# Estimates from a network trained on simulations for possibly hypothetical materials (not first-principles results)

Calculations on V6Cr2Ga in C2/m with ML-r2SCAN meta-GGA yield a plasma frequency of 2.31 eV.
With ML-PBEsol + SOC, we obtain for Ba3SrMg4 in P4/mmm a phonon-limited resistivity at 300 K of 42.3 μΩ cm.
With ML-r2SCAN+rVV10, we obtain for paired In-on-Zn and Zn-on-In antisites in AgZn2InTe4 in I-42m (charge: 0) an energy to exchange two nearby atoms of 0.13 eV.
Calculations on bilayer CuI2 (space group 166) with ML-r2SCAN+rVV10 (remark: this method failed a lab check) yield a work of separation of 0.241 J/m².